Within ML-r²SCAN+rVV10, a LiI(100)/rhombohedral LaAlO₃(0001) junction (remark: this method failed a lab check) is found to have a work of separation of 0.75 J m⁻².
monoclinic Bi₆Sn₃Mg₃Sb₂O₂₁ (space group #14) was studied in ML-r²SCANh, where its predicted energy gap equals 3.16 eV.
Within ML-HSE06 + SOC, Si0.25Ge0.75/In0.75Ga0.25P on Si0.5Ge0.5(110) (remark: this method failed a lab check) is found to have a valence-band edge of Si₀.₂₅Ge₀.₇₅ above that of In₀.₇₅Ga₀.₂₅P of 0.61 eV.
Within ML-r²SCAN with HSE06 band edges, a ZrAs/CdTe(001) Schottky junction (remark: this method failed a lab check) is found to have a barrier height Φ_Bn of 0.47 eV.
triclinic CrSn₁₅C₈N₃₂ (space group #1) was studied in ML-DFT-r2SCAN, where its shear elastic modulus equals 27.0 GPa.
orthorhombic Rh₃Bi₃Ca₅Sr₁₀ (space group #69) was studied in ML-DFT-r2SCAN, where its ħω_p equals 1.50 eV.
a Ba₂Nb₅O₉(001)/KSmS₂(101̄4) junction was studied in ML-r²SCAN+rVV10 (remark: this method failed a lab check), where its work of separation equals 1.12 J m⁻².
tetragonal Cu₂KRbO₂ (space group #115) was studied in ML-r²SCAN+U, where its E_f equals -1.09 eV/atom.
a (111)-oriented monoclinic Ag₄TeO₅ surface (space group #15) (from the bulk band edges) was studied in ML-DFT-r2SCAN, where its VBM depth below vacuum equals 5.66 eV.
Within ML-DFT-r2SCAN, a Cu₃Se₂/GaN(0001̄) Schottky junction is found to have an interface energy E_int of 1.33 J m⁻².
orthorhombic ZnBe₈Cs₄H₄N₄Cl₄ (space group #45) was studied in ML-r²SCAN+rVV10, where its conduction-band effective mass equals 0.85 m_0.
the MgTiO₃(011̄2)/CaZn₂P₂(101̄1) interface was studied in ML-r²SCAN+rVV10 with HSE06 band edges, where its valence-band edge of MgTiO₃ above that of CaZn₂P₂ equals -3.75 eV.
rhombohedral AlNi₈Zr₃ (space group #160) was studied in ML-DFT-r2SCAN, where its predicted energy gap equals 0.00 eV.
Within ML-r²SCAN on a learned potential's paths, molybdenum diffusing interstitially in tetragonal MoSc (space group #129) (path: the easiest) is found to have a migration energy of 0.49 eV.
a stack with a mixed oxide of lutetium (75%) and titanium (25%) between amorphous SiO₂ and amorphous HfO₂ was studied in ML-DFT-r2SCAN (remark: a learned potential made the glass; this method failed a lab check; the HfO2 is largely crystalline), where its gate threshold voltage shift equals -0.150 V.
Within ML-DFT-r2SCAN, KLi11Al4F24 (space group R3) is found to have a total (electronic + ionic) dielectric constant of 7.2.